At the ML-r²SCAN level, AgAl$_5$S$_8$ (silver aluminum sulfide) (space group P-42m) shows a static dielectric constant of 7.2. According to ML-r²SCAN on a learned potential's paths, Cd vacancy hopping in TiCdAl$_2$ intermetallic (space group P4/mmm) (path: the easiest) has a migration barrier of 0.86 eV. According to ML-HSE06 with spin–orbit coupling, Hg$_x$Cd$_{1-x}$S (x = 0.5)/GaAs$_{1-x}$Sb$_x$ (x = 0.375) on a (001) GaAs substrate (remark: this method failed a lab check) has a valence band offset (first layer relative to the second layer) of -1.32 eV. At the ML-r²SCAN level, Sr4HfC3O12 (space group I4mm) shows a κ$_L$ (avg., isotopically pure, 300 K, r2SCAN-BTE) of 1.11 W/(m K). According to ML-r²SCAN+rVV10, amorphous Si73B24Al3 oxide (remark: a learned potential made the glass) has a ΔE$_f$ of -2.88 eV/atom. At the ML-r²SCAN level, amorphous nickel-palladium-phosphorus-nitrogen (54 at.% Ni, 27 at.% Pd, 10 at.% P and 9 at.% N) (remark: a learned potential made the glass) shows a ΔE$_f$ of -0.04 eV/atom. At the ML-r²SCAN+rVV10 level, K$_3$LiNp$_2$Br$_3$Cl$_9$ (space group P-31m) shows a formation energy from the elements of -2.14 eV/atom. According to ML-r²SCAN, Ba$_4$Pb$_4$O$_{11}$ (barium lead oxide) (space group P4/mmm) has a formation energy from the elements of -1.91 eV/atom. According to ML-r²SCAN, Ca2Ni3Rh (space group R-3m) has an estimated energy gap of 0.00 eV. At the ML-r²SCAN+U level, SrCaCuO$_2$I$_2$ (space group I4mm) shows a m$_h$ of 0.61 m_0. At the ML-r²SCAN+rVV10 level, the LiGa(CN$_2$)$_2$(001) surface (space group Pbcn) shows a surface energy of 0.64 J m⁻². According to ML-r²SCAN, the interface between Ti$_3$Fe and a-HfO$_2$ (remark: a learned potential made the glass) has a work of separation W$_{sep}$ without relaxation of 3.81 J m⁻².